In0.3125Ga0.6875Sb/GaAs0.0625Sb0.9375 on InAs(110) | ML-HSE06+SOC (remark: this method failed a lab check) | barrier height for electrons going from In₀.₃₁₂₅Ga₀.₆₈₇₅Sb to GaAs₀.₀₆₂₅Sb₀.₉₃₇₅ -0.03 eV
In₀.₃₇₅Ga₀.₆₂₅As₀.₆₈₇₅Sb₀.₃₁₂₅/InAs heterostructure grown on In₀.₂₅Al₀.₇₅As(001) | ML-HSE06+SOC (remark: this method failed a lab check) | barrier height for electrons going from In₀.₃₇₅Ga₀.₆₂₅As₀.₆₈₇₅Sb₀.₃₁₂₅ to InAs -0.38 eV
CdS₀.₈₁₂₅Se₀.₁₈₇₅/Cd₀.₆₂₅Mg₀.₃₇₅S₀.₆₈₇₅Se₀.₂₅Te₀.₀₆₂₅ heterostructure grown on Zn₀.₂₅Cd₀.₇₅Se(001) | ML-HSE06+SOC (remark: this method failed a lab check) | barrier height for electrons going from CdS₀.₈₁₂₅Se₀.₁₈₇₅ to Cd₀.₆₂₅Mg₀.₃₇₅S₀.₆₈₇₅Se₀.₂₅Te₀.₀₆₂₅ 0.41 eV
In₀.₁₈₇₅Ga₀.₈₁₂₅N/Mg₀.₁₈₇₅Zn₀.₈₁₂₅O heterostructure grown on AlN(0001) | ML-HSE06+SOC (remark: this method failed a lab check) | barrier height for electrons going from In₀.₁₈₇₅Ga₀.₈₁₂₅N to Mg₀.₁₈₇₅Zn₀.₈₁₂₅O 0.45 eV
GaAs/In0.125Ga0.875As0.9375P0.0625 on GaAs(110) | ML-HSE06+SOC (remark: this method failed a lab check) | barrier height for electrons going from GaAs to In₀.₁₂₅Ga₀.₈₇₅As₀.₉₃₇₅P₀.₀₆₂₅ -0.08 eV
Si₀.₀₆₂₅Ge₀.₉₃₇₅/Si₀.₆₈₇₅Ge₀.₁₈₇₅Sn₀.₁₂₅ heterostructure grown on Zn₀.₇₅Cd₀.₂₅Se(001) | ML-HSE06+SOC (remark: this method failed a lab check) | barrier height for electrons going from Si₀.₀₆₂₅Ge₀.₉₃₇₅ to Si₀.₆₈₇₅Ge₀.₁₈₇₅Sn₀.₁₂₅ -0.19 eV
In₀.₀₆₂₅Ga₀.₉₃₇₅As/In₀.₁₈₇₅Al₀.₈₁₂₅As₀.₈₁₂₅P₀.₁₈₇₅ heterostructure grown on Al₀.₈₁₂₅Ga₀.₁₈₇₅P(001) | ML-HSE06+SOC (remark: this method failed a lab check) | barrier height for electrons going from In₀.₀₆₂₅Ga₀.₉₃₇₅As to In₀.₁₈₇₅Al₀.₈₁₂₅As₀.₈₁₂₅P₀.₁₈₇₅ -0.31 eV
In₀.₀₆₂₅Al₀.₉₃₇₅As₀.₅P₀.₅/Al₀.₈₁₂₅Ga₀.₁₈₇₅P heterostructure grown on GaAs(001) | ML-HSE06+SOC (remark: this method failed a lab check) | barrier height for electrons going from In₀.₀₆₂₅Al₀.₉₃₇₅As₀.₅P₀.₅ to Al₀.₈₁₂₅Ga₀.₁₈₇₅P -0.18 eV
Al₀.₀₆₂₅Ga₀.₉₃₇₅As/Hg₀.₃₁₂₅Zn₀.₆₈₇₅S heterostructure grown on ZnSe(001) | ML-HSE06+SOC (remark: this method failed a lab check) | barrier height for electrons going from Al₀.₀₆₂₅Ga₀.₉₃₇₅As to Hg₀.₃₁₂₅Zn₀.₆₈₇₅S -0.45 eV
Si₀.₁₈₇₅Ge₀.₈₁₂₅/Au heterostructure grown on Si₀.₅Ge₀.₅(001) | ML-HSE06+SOC (remark: this method failed a lab check) | barrier height for electrons going from Si₀.₁₈₇₅Ge₀.₈₁₂₅ to Au -0.21 eV
In0.8125Ga0.1875As0.4375P0.5625/In0.625Al0.375As on InP(001) | ML-HSE06+SOC (remark: this method failed a lab check) | barrier height for electrons going from In₀.₈₁₂₅Ga₀.₁₈₇₅As₀.₄₃₇₅P₀.₅₆₂₅ to In₀.₆₂₅Al₀.₃₇₅As 0.22 eV
InSb/In0.625Al0.375As0.8125Sb0.1875 on GaSb(001) | ML-HSE06+SOC (remark: this method failed a lab check) | barrier height for electrons going from InSb to In₀.₆₂₅Al₀.₃₇₅As₀.₈₁₂₅Sb₀.₁₈₇₅ -0.27 eV